Estimates for ideal, clean interfaces

crystal & method & remark & reversible work per unit area to separate the interface into two free surfaces [J/m^2] \\
\hline
Pt (111) on top of Ti2N (110) (anti-rutile structure) & ML-r2SCAN+rVV10 & this method has passed no lab check, and failed one on pairs that react & 4.89 \\